Approximate values from a learned model for real and hypothetical materials (not calculations)

* Zr15Nb2W3C6S4 (P63/mmc): ML-r²SCAN mean linear CTE at 300 K 6.5 ppm/K
* CaFeAs<sub>3</sub>OsRh (Pnma): ML-r²SCAN mean linear CTE at 300 K 11.3 ppm/K
* ordered Al<sub>0.125</sub>Ga<sub>0.875</sub>N (Cm): ML-r²SCAN mean linear CTE at 300 K 3.7 ppm/K
* W<sub>2</sub>CsO<sub>6</sub> (R3m): ML-r²SCAN, quasi-harmonic to first order r2SCAN-calculated average linear thermal expansivity at T = 300 K 5.7 ppm/K
* WCoBa<sub>2</sub>O<sub>6</sub> (C2/c): ML-r²SCAN, quasi-harmonic to first order r2SCAN-calculated average linear thermal expansivity at T = 300 K 11.4 ppm/K
* Pa<sub>2</sub>Y<sub>2</sub>La<sub>2</sub>Ra<sub>2</sub>O<sub>13</sub> (P2<sub>1</sub>): ML-r²SCAN+rVV10, quasi-harmonic to first order r2SCAN-calculated average linear thermal expansivity at T = 300 K 8.3 ppm/K
* WCo3 (Fm-3m): ML-r²SCAN mean linear CTE at 300 K 8.7 ppm/K
* Sc<sub>4</sub>CN<sub>4</sub> (I4/m): ML-r²SCAN, quasi-harmonic to first order r2SCAN-calculated average linear thermal expansivity at T = 300 K 8.0 ppm/K
* CaZn3S4 (I-42m): ML-r²SCAN mean linear CTE at 300 K 6.8 ppm/K
* YAsO4 (I41/amd): ML-r²SCAN, quasi-harmonic to first order r2SCAN-calculated average linear thermal expansivity at T = 300 K 3.7 ppm/K
* Pt<sub>4</sub>Zr<sub>2</sub>Hf<sub>3</sub> (P2<sub>1</sub>/c): ML-r²SCAN, quasi-harmonic to first order r2SCAN-calculated average linear thermal expansivity at T = 300 K 8.1 ppm/K
* NbRh<sub>2</sub> (Pnma): ML-r²SCAN mean linear CTE at 300 K 8.2 ppm/K